Surrogate-model predictions

- 4H-SiC, Cl_C–N_C complex: ML-HSE06 hybrid DFT (remark: shallow levels aren't counted) (+/2+) level's depth below the conduction band minimum 0.97 eV
- o-HfO2 (space group Pca21), P-for-Hf substitution neighboring interstitial vanadium: ML-estimated HSE06 hybrid DFT (remark: shallow levels aren't counted) (-/0) level's depth below the conduction band minimum 1.71 eV
- corundum Al2O3, diffusion of the P_Al-Vac_Al complex, q = -3: ML-estimated HSE06 hybrid DFT migration barrier 2.66 eV
- monoclinic ZrO2 (space group P21/c), C on Zr's site next to La on Zr's site: ML-predicted HSE06 hybrid DFT (remark: shallow levels aren't counted) (2+/3+) level relative to the valence band maximum 0.2 eV